# Machine-learning estimates for possibly hypothetical materials (not first-principles results)

R-3m NaErS2(10-14) on C2/m AlWO4(20-1) by ML-r²SCAN+rVV10 (remark: this method failed a lab check) => work of separation 0.59 J/m2
La2O3(01-11) (P-3m1) on Cu2ZnSnS4(001) (I-4), lattice match 2 by ML-r²SCAN+rVV10 (remark: this method failed a lab check) => work of separation 1.10 J/m2
BaTi5O11 [P21/c], Rb on Ba's site by an ML model of the study of a defect (r²SCAN, against HSE06's band edges) (remark: further charges may be stable) => formation energy of the defect with the Fermi level at mid-gap, under growth conditions that favour it 0.70 eV
Al3C2 [C2/m] by ML-r2SCAN => estimated E_g 0.00 eV
Li(110) bonded to Mo5Si3(101) by ML-r²SCAN+rVV10 (remark: this method failed a lab check) => work of separation 2.32 J/m2
Cu5Ni2Pt [I4/mmm], (110) slab by ML-PBEsol => E_surf 2.06 J/m2
CaTiO3/PbTiO3 heterojunction on a (001) La0.5Bi0.5Al0.75Sc0.25O3 substrate by an ML model of a dielectric-dependent hybrid + spin-orbit coupling (remark: this method failed a lab check) => CBM of the second layer relative to the first layer -0.29 eV
BiCsS3Sn [P21/m] by ML-r²SCAN+rVV10 => m_h 1.58 m₀
O10Sn3Sr4 [I4/mmm], Sn on the Sr site (SnSr), at the defect's most favorable μ limit by ML-r²SCAN with HSE06 band edges (remark: further charges may be stable) => formation energy for E_F in the middle of the band gap 0.71 eV
ZnInSiSbSe6 [P-1], (11-3) surface by ML-r²SCAN+rVV10 => ionization potential (IP) 5.82 eV
Hg2P2O7·2H2O [P-1], Li substitutional on Hg (LiHg) by ML-r²SCAN with HSE06 band edges (remark: further charges may be stable) => acceptor ionization energy (0/-1) 1.41 eV
Tb10Pt9Se18 [Imm2] by ML-r²SCAN+rVV10 => shear elastic modulus 29.9 GPa
AlLa2N3 [C2/c], (021) slab by ML-r2SCAN => E_surf 1.28 J/m2
PdH/Ge(110) by ML-r2SCAN => interfacial energy per unit area (γ_int) -0.33 J/m2
As6Ce2HfSr3 [C2/m] by ML-HSE06 => estimated E_g 0.81 eV
amorphous Y64S36 oxynitride with 10% N by ML-HSE06 (remark: a learned potential made the glass) => estimated electronic gap counting tail states 4.75 eV